Estimates, from a fitted model

Each compound, then its ML-estimated ΔH_f [eV/at.]
Zr5Tl4O12: -2.84
BeNaSrC2O6F: -2.49
Fe4GeO8: -1.73
Ba3N2 (space group Ia-3): -0.66
SrPd2Al9 (space group P6/mmm, hexagonal): -0.45
SbF5: -2.26
Y13Sc3O24: -3.95
Sr8Ta3Ni5O24: -2.59